Output of a DFT surrogate.

formula & functional & interfacial energy [J/m^2] \\
\hline
SrGe/GaN(0001) Schottky contact & ML-r2SCAN meta-GGA & 1.27 \\
Cu2As/InAlP2(001) Schottky contact & ML-r2SCAN meta-GGA & 0.39 \\
Pd2Ge/BP(001) Schottky contact & ML-r2SCAN meta-GGA & 1.13 \\
YSi/F-terminated diamond(001) Schottky contact & ML-r2SCAN meta-GGA & -2.91 \\
LaRu2 on InAlAs2(001) & ML-r2SCAN meta-GGA & -1.32 \\
La3Sn7/4H-SiC(0001) Schottky contact & ML-r2SCAN meta-GGA & 1.52 \\
PdCoO2 on β-Ga2O3(100) & ML-r2SCAN meta-GGA & 0.35 \\
Mg2La/GaAs(110) Schottky contact & ML-r2SCAN meta-GGA & -1.38 \\
Ho/InAlAs2(001) Schottky contact & ML-r2SCAN meta-GGA & -2.98 \\
Mo2C/β-Ga2O3(100) Schottky contact & ML-r2SCAN meta-GGA & 2.13 \\
ZrAl3/diamond(111) Schottky contact & ML-r2SCAN meta-GGA & 3.10 \\
VPd2/InAs(001) Schottky contact & ML-r2SCAN meta-GGA & 0.38 \\
NbRh/GaN(10-10) Schottky contact & ML-r2SCAN meta-GGA & 1.06 \\
ScAg4/c-BN(001) Schottky contact & ML-r2SCAN meta-GGA & 3.32 \\
ZrIr2/Si(001) Schottky contact & ML-r2SCAN meta-GGA & -0.02 \\
LaSi on AlGaSb2(110) & ML-r2SCAN meta-GGA & -0.29 \\